Values estimated by a neural network for known or invented materials.

Calculations on PdPtIn2 (space group P4/mmm) with ML-r2SCAN yield a plasma energy of 7.57 eV.
With ML-r2SCAN with HSE06 band edges, we obtain for Sc5Pb3 on AlN(0001) (remark: this method failed a lab check) a Φ_Bn of 2.25 eV.
With ML-r2SCAN+rVV10 with HSE06 band edges, we obtain for trigonal CaMg2N2 (10-11) on an orthorhombic Rb2PtS2 (011) substrate, coincidence cell 3 a ΔE_v (CaMg2N2 relative to Rb2PtS2) of 0.80 eV.
With ML-r2SCAN, we obtain for Ga3Co (space group P4_2/mnm) (remark: without LO-TO splitting) a top zone-centre optical mode of 330 cm^-1.
Calculations on a RhO2 contact on 3C-SiC (110) with ML-r2SCAN with HSE06 band edges (remark: this method failed a lab check) yield a Φ_Bn of 0.99 eV.
Calculations on Zr3Pt4Sb4 (space group I-42m) with ML-r2SCAN yield an ion-clamped dielectric constant of 16.0.
With ML-r2SCAN+rVV10, we obtain for orthorhombic TlF (100)/tetragonal CuGaS2 (110) (remark: this method failed a lab check) an interface separation energy of 0.26 J/m2.
Calculations on the GeO2(001) surface (space group C2/c) (from the bulk band edges) with ML-r2SCAN yield an E_vac − E_VBM of 9.68 eV.